Estimates, from a fitted model

Columns: ML-estimated band gap [eV]; ML-estimated θ_D [K]; ML-estimated volume per atom [Å³]
Cs2ReTe3 is 0.78, 101, 42.1
RbCd3.8Zn0.2Ga5S12 is 3.0, 245, 23.6
Sr0.95Hg0.05Ag2GeSe4 (space group I222) is 1.4, 172, 25.3
Mg0.1TiCd0.9O3 is 3.6, 471, 11.49
Hg0.402Pb0.268La0.22TiO3 is 3.0, 398, 12.00
DyIn2.9Lu0.1S6 is 1.2, 270, 21.9
Nd2HfTe5 is 0.30, 203, 29.2
MnFe2(As2O7)2 is 2.1, 429, 12.72
Zn0.98Ag0.02Te is 2.2, 221, 28.1
K2Pt(BrO3)6 is 2.8, 223, 15.57
Al0.95Ga0.05As0.36O0.64 is 2.3, 455, 15.54
K2Zn0.09Hg2.91Sn2S8 (space group Aea2) is 2.4, 162, 27.1
GaAs0.85P0.15O4 is 5.4, 342, 13.46
Al4P2O9 is 6.6, 593, 11.60
Bi0.4Y0.6VO4 (space group I41/amd) is 2.8, 381, 13.70
Sb2Se0.2S2.8 is 1.6, 210, 24.5
K3BaHCl4 is 6.8, 222, 28.3
La5P2Se9Br3 is 2.1, 208, 27.7
SrSnN2 (space group R-3m) is 1.9, 455, 14.14
As3Ba4 is 0.71, 178, 35.0
Mg3Sb0.64Bi1.36 is 0.16, 187, 27.1
Na2CuSbSe3 is 1.4, 192, 24.6
Zn0.98Cd0.02Se is 2.6, 274, 22.8
Cu2Sn0.7Ge0.3S3 is 1.2, 299, 19.72